Surrogate-model predictions

We ran ML-r2SCAN+rVV10 on titanium disilicide (010) [Cmcm]/hexagonal niobium nitride (10-11) and found that its work of separation is 3.58 J/m².
When ruthenium(0001)/PtSn(10-10) is calculated with ML-r2SCAN+rVV10, the work of separation is 2.63 J/m².
We ran ML-r2SCAN+rVV10 on titanium aluminum carbide 312 (0001)/tantalum arsenide (103) and found that its work of separation is 3.71 J/m².
When cobalt distannide (110)/scandium monosulfide (100) is calculated with ML-r2SCAN+rVV10, the work of separation is 1.13 J/m².